Machine-learning estimates for real and hypothetical materials (not calculations)

CaAlGa (P4/nmm) by ML-DFT (r2SCAN) → interband ε2 (1.5 eV) 18.5
tetragonal SrMgPd<sub>2</sub>Ga (I-4m2) by ML-DFT (r2SCAN) → interband ε2 (1.5 eV) 16.9
monoclinic IrGe<sub>2</sub> (P2<sub>1</sub>/c) by ML-DFT (r2SCAN) → interband ε2 (1.5 eV) 16.2
tetragonal MnRu<sub>3</sub>Co<sub>4</sub> (P4/mmm) by ML-DFT (r2SCAN) → interband ε2 (1.5 eV) 47.8
hexagonal ErAl<sub>3</sub>SiIr (P6/mmm) by ML-DFT (r2SCAN) → interband ε2 (1.5 eV) 20.8
orthorhombic La<sub>5</sub>Pt<sub>2</sub>Au<sub>2</sub> (Cmce) by ML-DFT (r2SCAN) → interband ε2 (1.5 eV) 25.3
Pm2ZrInO (P4/mmm) by ML-DFT (r2SCAN) → interband ε2 (1.5 eV) 26.5
tetragonal YCuSnGa<sub>2</sub> (P4/nmm) by ML-DFT (r2SCAN) → interband ε2 (1.5 eV) 32.0